Surrogate-model predictions

## β-Ga2O3 (C2/m), Mg on Ga's site next to interstitial K
ML-estimated HSE06 results
pair binding energy (Mg_Ga(0) + K_i(+1) → Mg_Ga–K_i(+1)): 0.34 eV

## α-quartz SiO2, complex of Ca substituting for Si and a Ge_Si substitution
estimated HSE06 results
E_B (neutral): 0.44 eV

## 3C-SiC (F-43m), As at a site normally held by C and a single Sb atom replacing Si on neighbouring sites
ML-HSE06 results
equilibrium binding energy at the valence band's top: -0.83 eV

## m-HfO2, 1NN complex of substitutional Nb on the Hf site with Nb occupying one Hf site
ML-predicted HSE06 results
complex binding energy with E_F at mid-gap: -0.13 eV

## hafnon, HfSiO4, In_Hf-Na_Si pair
ML-predicted HSE06 results
pair binding energy at total charge -2: 0.17 eV

## orthorhombic Si2N2O, C on Si's site next to Ca on Si's site
ML-predicted HSE06 results
binding energy of the +2 complex: 1.12 eV

## HfZrO4 (Pc), nearest-neighbor pair of a vacant zirconium site and arsenic in place of one zirconium atom, an ordered alloy
ML-HSE06 results
binding energy of the pair in charge state +1: 0.63 eV

## hexagonal La2O3 (P-3m1), nearest-neighbour configuration of the Ag_La substitutional defect and a single Zr atom replacing La
surrogate HSE06 results
binding energy of the complex formed via Ag_La(+1) + Zr_La(+1) → Ag_La–Zr_La(+2): 0.3 eV

## theta-Al2O3 (C2/m), Be_i defect paired with an extra Cl atom between lattice sites at nearest-neighbour distance
ML-HSE06 results
reaction energy gain for Be_i(+2) + Cl_i(-1) → Be_i–Cl_i(+1): 2 eV

## MgO (Fm-3m), Be on Mg's site next to Sc on Mg's site
ML-predicted HSE06 results
binding energy of the neutral pair: 0.66 eV

## germanium, Si_Ge-Be_i pair
ML-estimated HSE06 results
energy gain upon Si_Ge(0) + Be_i(0) → Si_Ge–Be_i(0): 0.26 eV

## wurtzite GaN, substitutional Si on the N site in the first coordination shell of Sr on the Ga sublattice
surrogate HSE06 results
binding energy evaluated at the valence band's top: 3.89 eV

## ZB GaAs, Ca_Ga-K_Ga pair
estimated HSE06 results
energy gain upon Ca_Ga(-1) + K_Ga(0) + h⁺ → Ca_Ga–K_Ga(0): 0.47 eV

## w-AlN, Sn atom occupying an Al site next to a vacant Al site
ML-predicted HSE06 results
stabilization energy of the pair in Sn_Al(+1) + v_Al(0) → Sn_Al–v_Al(+1): 0.37 eV

## Si-I, Be_i-Si_i pair
surrogate HSE06 results
reaction energy gain for Be_i(0) + Si_i(+2) → Be_i–Si_i(+2): 1.7 eV

## bixbyite In2O3, first-neighbour pair formed by the I-on-O substitution and the Li_In substitutional defect
ML-HSE06 results
fixed-charge binding energy (q = -1): 2.01 eV

## cubic BN, S on N's site next to Zr on B's site
ML-HSE06 results
complex binding energy for total charge +1: 0.18 eV

## zinc-blende BAs, Be on B's site next to Zn on B's site
ML-estimated HSE06 results
energy lowering upon pairing, Be_B(-1) + Zn_B(+1) → Be_B–Zn_B(0): 0.49 eV

## bixbyite Sc2O3, Mg occupying one Sc site as a nearest neighbour of an extra Na atom between lattice sites
estimated HSE06 results
binding energy, neutral complex from neutral partners: 5.42 eV

## zinc-blende SiGe, O on Ge's site next to a vacancy of Ge, an ordered alloy
ML-HSE06 results
complex binding energy with E_F at the conduction band's bottom: 1.36 eV

## zinc-blende InP, Ga in place of one P atom beside a Be atom occupying an In site
surrogate HSE06 results
defect-pair binding energy for Be_In(-1) + Ga_P(0) → Be_In–Ga_P(-1): 0.48 eV

## rhombohedral LaAlO3, C on Al's site next to Si on O's site
ML-HSE06 results
binding energy of the pair in charge state 0: 2.69 eV

## β-Si3N4 (P63/m), carbon substituting for nitrogen paired with a carbon interstitial
surrogate HSE06 results
fixed-charge binding energy for C_N(-1) + C_i(0) → C_N–C_i(-1): 1.42 eV